Estimates for ideal, clean interfaces

With ML-r2SCAN+rVV10, we obtain for the orthorhombic CuTe(001)/tetragonal Cu₂ZnGeSe₄(101) interface (remark: this method failed a lab check: work of separation) an ideal work of separation (W_sep) of 0.2 J/m².